Estimates from a network trained on simulations (not calculations):

Calculations on ZrGaAl2 in P4/mmm with ML-DFT-r2SCAN yield a formation energy from the elements of -0.47 eV per atom. Calculations on the Sc₂FeAg₃Pt₃O₁₂(101̄) surface in C2/c with ML-DFT-r2SCAN yield an ionization potential of 5.15 eV. Calculations on Te vacancy in In2GeTe in I-42d with an ML model of the study of a defect (r2SCAN, against HSE06's band edges) (remark: further charges may be stable) yield a defect formation energy E_f (EF at midgap, most favorable chemical potentials) of 1.61 eV. With ML-r2SCAN and r2SCAN+rVV10, we obtain for Sr₃AlP₃ in Pnma a static εr of 14.9. Calculations on non-crystalline Sn/Ge-doped Sc₂O₃ (10 cation % Sn and 10 cation % Ge) with ML-DFT-r2SCAN (remark: a learned potential made the glass) yield a static dielectric constant of 18.1. With ML-DFT-r2SCAN, we obtain for the (110) surface of NbV8 in I4/mmm a r²SCAN adsorption energy of NH₂ of -1.77 eV. With ML-DD-RSH-CAM with spin-orbit coupling, we obtain for Na3Ag2Al5S10 in Pmma an estimated Eg of 3.80 eV. With ML-r2SCAN+rVV10 with HSE06 band edges, we obtain for the V₂O₅ (001)/GeSe (001) interface a valence band offset ΔEv (positive if lower in the substrate) of -2.38 eV. Calculations on N substituting for Se in BaLaAuSeS₂ in Cmcm with ML-r2SCAN+rVV10 with HSE06 band edges (remark: further charges may be stable) yield a (0/1-) CTL above the VBM of 0.50 eV. Calculations on the (210) surface of As3N5 in Pna21 with ML-DFT-r2SCAN yield a surface formation energy of 0.50 J/m2. With ML-DFT-r2SCAN, we obtain for Ni5Ga3 on Ge(001) an interfacial energy γ of 0.87 J/m2. With ML-r2SCAN+rVV10, we obtain for KRb₂YI₆ in R3 a mh of 6.5 m0.